Surrogate-model predictions

α-quartz germanium oxide (No. 152), N at the O position paired with S at the O position; ML-predicted HSE06 hybrid DFT (remark: shallow levels aren't counted); (2+/3+) charge transition level above the VBM: 0.74 eV
HfZrO4 (HZO) (No. 7), Al at the Hf position paired with B at the Hf position, an ordered alloy; estimated HSE06 hybrid DFT (remark: shallow levels aren't counted); (0/1+) charge transition level above the VBM: 0.76 eV
zinc-blende SiGe, Ba at the Ge position paired with Y at the Ge position, an ordered alloy; ML-HSE06 hybrid DFT (remark: shallow levels aren't counted); (0/1+) charge transition level above the VBM: 0.36 eV
monoclinic gallia, N at the O position paired with Sr at the Ga position; ML-predicted HSE06 hybrid DFT (remark: shallow levels aren't counted); (1+/2+) charge transition level above the VBM: 1.32 eV
monoclinic hafnium dioxide, C at the Hf position paired with an interstitial Li atom; surrogate HSE06 hybrid DFT (remark: shallow levels aren't counted); (5−/3−) charge transition level above the VBM: 5.5 eV
2H-aluminum nitride, Cl at the N position paired with Lu at the Al position; estimated HSE06 hybrid DFT (remark: shallow levels aren't counted); (0/1+) charge transition level above the VBM: 4.8 eV
alpha-aluminium oxide, Si at the Al position paired with an interstitial N atom; ML-predicted HSE06 hybrid DFT (remark: shallow levels aren't counted); (1+/2+) charge transition level above the VBM: 2.33 eV
2H-tungsten diselenide, C at the Se position paired with an interstitial N atom; estimated HSE06 hybrid DFT (remark: shallow levels aren't counted); (1−/0) charge transition level above the VBM: 1.17 eV
cubic gallium(III) arsenide, Na at the Ga position paired with an interstitial H atom; surrogate HSE06 hybrid DFT (remark: shallow levels aren't counted); (1−/0) charge transition level above the VBM: 0.07 eV
4H-silicon carbide, B at the C position paired with Sr at the Si position; ML-estimated HSE06 hybrid DFT (remark: shallow levels aren't counted); (0/1+) charge transition level above the VBM: 0.71 eV
monoclinic ZrO2 (P21/c), Mo on Zr's site next to Si on Zr's site; ML-predicted HSE06 hybrid DFT (remark: shallow levels aren't counted); (3−/2−) charge transition level above the VBM: 5.12 eV
cubic zinc(II) selenide, Te at the Se position paired with an interstitial H atom; surrogate HSE06 hybrid DFT (remark: shallow levels aren't counted); (1−/1+) charge transition level above the VBM: 1.73 eV
InGaZnO4 (IGZO) (No. 10), Br at the O position paired with Na at the Ga position, an ordered alloy; ML-HSE06 hybrid DFT (remark: shallow levels aren't counted); (1+/3+) charge transition level above the VBM: 0.48 eV
hexagonal boron nitride, O at the N position paired with an interstitial Co atom; ML-estimated HSE06 hybrid DFT (remark: shallow levels aren't counted); (0/1+) charge transition level above the VBM: 3.41 eV
bixbyite indium sesquioxide, As at the O position paired with Li at the In position; ML-estimated HSE06 hybrid DFT (remark: shallow levels aren't counted); (3+/4+) charge transition level above the VBM: 1.28 eV
cubic scandium(III) oxide, Li at the Sc position paired with an interstitial Li atom; ML-predicted HSE06 hybrid DFT (remark: shallow levels aren't counted); (1−/1+) charge transition level above the VBM: 0.87 eV
rhombohedral perovskite lanthanum aluminum oxide, F at the O position paired with Ta at the La position; ML-predicted HSE06 hybrid DFT (remark: shallow levels aren't counted); (0/1+) charge transition level above the VBM: 4.92 eV
germanium-I, substitutional As paired with an interstitial vanadium atom; ML-HSE06 hybrid DFT (remark: shallow levels aren't counted); (1+/2+) charge transition level above the VBM: 0.3 eV
wurtzite GaN (P63mc), C on N's site next to interstitial N; ML-predicted HSE06 hybrid DFT (remark: shallow levels aren't counted); (1−/0) charge transition level above the VBM: 2.98 eV
diamond cubic silicon (No. 227), substitutional Ru paired with an interstitial Fe atom; ML-estimated HSE06 hybrid DFT (remark: shallow levels aren't counted); (0/1+) charge transition level above the VBM: 0.57 eV
α-quartz silicon dioxide (No. 154), N at the O position paired with Sr at the Si position; ML-HSE06 hybrid DFT (remark: shallow levels aren't counted); (1−/0) charge transition level above the VBM: 3.07 eV